Task: estimate the ML-r2SCAN+U result for MnSeO$_4$F in P$\bar{1}$, triclinic.
Answer: distance to the next valence band of its spin 0.211 eV

Q: What does ML-r2SCAN+U give for Cr3(AsO4)2 in P-1?
A: The distance to the next valence band of its spin is 0.076 eV.

Task: estimate the ML-r2SCAN+U result for C$_3$H$_3$LiMnO$_6$ in P2$_1$3, cubic.
Answer: distance to the next valence band of its spin 0.001 eV

Q: What does ML-r2SCAN+U give for V$_6$OF$_{11}$ in P1, triclinic?
A: The distance to the next valence band of its spin is 0.057 eV.